Properties predicted by machine learning for real and hypothetical materials

[ML-HSE] tetragonal I2HgSiTe4(1 0 1) slab in I-42m, from the bulk band edges: ionization potential = 5.7 eV
[ML-r²SCAN] triclinic SrHgO4(1 0 0) slab in P-1, from the bulk band edges: ionization potential = 5.5 eV
[ML-r2SCAN+rVV10] orthorhombic InScBa2Te5(1 0 0) slab in Cmc21, from the bulk band edges: ionization potential = 4.7 eV
[ML-HSE] triclinic Co6Ga10Lu4Pr10O45(2 -1 0) slab in P-1, from the bulk band edges (remark: 4f levels left out): ionization potential = 7.2 eV
[ML-HSE] SrHo2S4 in Pnma, (001) surface, from the bulk band edges (remark: 4f levels left out): ionization potential = 6.4 eV
[ML-r²SCAN] scheelite VGdO4(1 0 1) slab, from the bulk band edges: ionization potential = 6.0 eV
[ML-HSE] tetragonal ordered Ti0.5Zr0.5O2(1 0 0) slab in I41md, from the bulk band edges: ionization potential = 8.3 eV
[ML-HSE] Cu2PbSnS4 in Pmn21, (120) surface, from the bulk band edges: ionization potential = 5.4 eV
[ML-r2SCAN+rVV10] Y2O2Te in C2/c, (100) surface, from the bulk band edges: ionization potential = 5.4 eV
[ML-r2SCAN+rVV10] hexagonal AlGaNi2S5(11-20) slab in P63mc, from the bulk band edges: ionization potential = 5.8 eV
[ML-r²SCAN] CuSiO3 in P2/c, (001) surface, from the bulk band edges: ionization potential = 6.9 eV
[ML-HSE] tetragonal MoNiSr2O6(0 0 1) slab, from the bulk band edges: ionization potential = 5.3 eV
[ML-HSE] monoclinic TiSr2SiO6(2 0 -1) slab in C2, from the bulk band edges: ionization potential = 6.5 eV
[ML-r²SCAN] tetragonal MoNaKO2F4(1 0 1) slab in P4/nmm, from the bulk band edges: ionization potential = 7.1 eV
[ML-HSE] monoclinic RbSi3BP4(0 0 1) slab in P2, from the bulk band edges: ionization potential = 2.3 eV
[ML-HSE] monoclinic Ni2BeTaAsO8(2 2 -1) slab in C2/m, from the bulk band edges: ionization potential = 8.0 eV